These calculated values have been blurred a little, so none is exact.

Modelling TiTc (110) grown on InBr (010) (remark: this method failed a lab check: work of separation) with approximate r2SCAN+rVV10, one finds that the work of separation per unit area is 1.6 J/m^2.
Next is TbMg (110) grown on TaSi₂ (101̄0), where approximate r2SCAN+rVV10 puts the work of separation per unit area at 2.5 J/m^2.
For Ti₃Al (0001) grown on TaS₂ (0001), approximate r2SCAN+rVV10 gives the work of separation per unit area as about 3.08 J/m^2.
For Ag(111) on B-ended Mo2B(001) (CuAl2 structure), we find the approximate r2SCAN+rVV10 interface separation energy to be about 2.9 J/m^2.
The approximate r2SCAN+rVV10 prediction for the work of separation per unit area of FeNi₃ (110) grown on MgO (100) (remark: this method failed a lab check: work of separation) is 1.6 J/m^2.
For reference, the approximate r2SCAN+rVV10 work of separation per unit area for Mo (110) grown on InPO₄ (011) (remark: this method failed a lab check: work of separation) is 2.2 J/m^2.
We consider P6/mmm YSi2(10-10) on I-43d Bi4Si3O12(110) (remark: this method failed a lab check: work of separation), for which the approximate r2SCAN+rVV10 work of separation per unit area is 1.6 J/m^2.
